Actually the ML-estimated highest zone-center phonon frequency of Tl3InCl6 is 7.54 THz.